Estimated by a model fitted to DFT

- Fd3̄m ScNi₂(110) with a P6₃/mmc ZrNi₃(101̄1) overlayer: estimated r2SCAN+rVV10 work of separation W_sep 4.51 J/m^2
- P6̄m2 WC(101̄0) with a P4/mmm TiAl(110) overlayer: estimated r2SCAN+rVV10 work of separation W_sep 5.1 J/m^2
- P4/mmm PdHg(110) on Fm-3m Cu(110): estimated r2SCAN+rVV10 work of separation W_sep 2.5 J/m^2
- Pnma La₂TiO₅(100) with a F4̄3m AlP(110) overlayer: estimated r2SCAN+rVV10 work of separation W_sep 2.28 J/m^2
- Im3̄m Ta(100) with a Pm3̄m LuMg(100) overlayer: estimated r2SCAN+rVV10 work of separation W_sep 2.93 J/m^2
- I4/mcm Ta2Si(112) on F-43m AlSb(111)A: estimated r2SCAN+rVV10 (remark: this method failed a lab check: work of separation) work of separation W_sep 2.74 J/m^2
- Fm3̄m Au(110) with a P6₃/mmc Ti₃Al(0001) overlayer: estimated r2SCAN+rVV10 work of separation W_sep 3.62 J/m^2
- I4/mcm V₅Si₃(101) with a P6₃/mmc Mg(101̄0) overlayer: estimated r2SCAN+rVV10 work of separation W_sep 2.38 J/m^2
- CoAl(110) on NiSi2(111) (fluorite structure): estimated r2SCAN+rVV10 (remark: this method has passed no lab check, and failed one on pairs that react) work of separation W_sep 3.11 J/m^2
- P2₁3 FeSi(110) with a Pm3̄m TbHg(110) overlayer: estimated r2SCAN+rVV10 (remark: this method failed a lab check: work of separation) work of separation W_sep 2.86 J/m^2
- Im-3m Fe(110) on R-3 Ba2BiSbO6(0001): estimated r2SCAN+rVV10 (remark: this method failed a lab check: work of separation) work of separation W_sep 0.61 J/m^2
- P6₃mc Ru₇B₃(0001) with a P3̄m1 Ti₂O(101̄0) overlayer: estimated r2SCAN+rVV10 work of separation W_sep 6.09 J/m^2
- B-terminated aluminium diboride-type TiB₂(0001)–Ce(001) interface: estimated r2SCAN+rVV10 (remark: this method has passed no lab check, and failed one on pairs that react) work of separation W_sep 5.1 J/m^2
- C2/c LaNbO₄(110) with a Cmmm Ta₅B₆(010) overlayer: estimated r2SCAN+rVV10 (remark: this method failed a lab check: work of separation) work of separation W_sep 1.25 J/m^2
- P3₁21 BeF₂(101̄1) with a Fm3̄m PtSn₂(110) overlayer: estimated r2SCAN+rVV10 (remark: this method failed a lab check: work of separation) work of separation W_sep 0.42 J/m^2
- Imma BaAg₂(011) with a Pm3̄m HoHg(110) overlayer: estimated r2SCAN+rVV10 work of separation W_sep 1.43 J/m^2
- rock salt-type NaF(110)–Ce(001) interface: estimated r2SCAN+rVV10 (remark: this method failed a lab check: a work of adhesion's change between two substrates) work of separation W_sep 0.76 J/m^2
- P6₃/mmc Na₃Sb(0001) with a P2₁3 CoSi(111) overlayer: estimated r2SCAN+rVV10 (remark: this method failed a lab check: work of separation) work of separation W_sep 1.23 J/m^2
- I4/mcm TiSb2(110) on P63/mmc Re(0001): estimated r2SCAN+rVV10 work of separation W_sep 3.26 J/m^2
- P6₃/mmc BaAgP(0001) with a P6₃/mmc Pt₂Si₃(0001) overlayer: estimated r2SCAN+rVV10 (remark: this method failed a lab check: work of separation) work of separation W_sep 0.86 J/m^2
- Pm-3m NbO(100) on Pm-3m TbHg(100): estimated r2SCAN+rVV10 work of separation W_sep 2.85 J/m^2
- Pca2₁ HfO₂(210) with a R3̄ MgTiO₃(011̄2) overlayer: estimated r2SCAN+rVV10 work of separation W_sep 2 J/m^2
- Immm Sr₂PdO₃(001) with a Pnnm Zr₂Se(110) overlayer: estimated r2SCAN+rVV10 (remark: this method failed a lab check: work of separation) work of separation W_sep 2.12 J/m^2
- P3̄m1 Ta₂C(011̄1) with a Pm3̄m PrHg(111) overlayer: estimated r2SCAN+rVV10 work of separation W_sep 2.3 J/m^2
- I4/mmm Sr₃Ti₂O₇(001) with a P6₃/mmc ZrNi₃(101̄0) overlayer: estimated r2SCAN+rVV10 (remark: this method failed a lab check: work of separation) work of separation W_sep 1.43 J/m^2
- P42/mnm CoF2(100) on Pna21 BeSiN2(010): estimated r2SCAN+rVV10 work of separation W_sep 1.75 J/m^2
- W5Si3-type Mo₅Si₃(101)–CoAl(110) interface: estimated r2SCAN+rVV10 (remark: this method has passed no lab check, and failed one on pairs that react) work of separation W_sep 3.99 J/m^2
- Pm-3m UO3(110) on Fm-3m NaCl(100): estimated r2SCAN+rVV10 work of separation W_sep 0.28 J/m^2
- Pnnm Pd₂B(101) with a P6₃/mmc V₂GaC(0001) overlayer: estimated r2SCAN+rVV10 work of separation W_sep 4.81 J/m^2
- Pm3̄m YAg(110) with a Pm3̄n V₃Sn(100) overlayer: estimated r2SCAN+rVV10 work of separation W_sep 2.58 J/m^2
- I4/mmm Bi₂O₂Se(103) with a P2₁/m ZrSe₃(001) overlayer: estimated r2SCAN+rVV10 work of separation W_sep 0.36 J/m^2
- calcium hexaboride-type YB₆(111)–Tl(0001) interface: estimated r2SCAN+rVV10 (remark: this method has passed no lab check, and failed one on pairs that react) work of separation W_sep 0.74 J/m^2